A fitted model's guesses for possibly hypothetical materials (not calculations):

With ML-r2SCAN+rVV10, we obtain for Pd₃Sc₂S₆ (Im3̄m) a m_h* of 1.39 m0. With ML-r2SCAN+rVV10, we obtain for AgTaF₆ (P6₃) a m_h* of 13.7 m0. Calculations on Tl2O3 (Ia-3) with ML-r2SCAN, averaged at 300 K, over all directions yield an avg. m_h* of 3.07 m0. Calculations on TiSiOF₆ (P2₁) with ML-r2SCAN+rVV10 yield a m_h* of 13.4 m0. Calculations on Os₄Se₉S₃I₈O₁₂ (P3̄1c) with ML-r2SCAN+rVV10 yield a m_h* of 2.62 m0. With ML-r2SCAN+rVV10, we obtain for C₁₀H₁₆BrN₂O₄Sb (P1̄) a m_h* of 8.6 m0. Calculations on AgIr(SO₄)₂ (C2/m) with ML-r2SCAN+U yield a m_h* of 3.18 m0. Calculations on MgGa2SnN4 (P-421c) with ML-r2SCAN, averaged at 300 K, over all directions yield an avg. m_h* of 1.16 m0.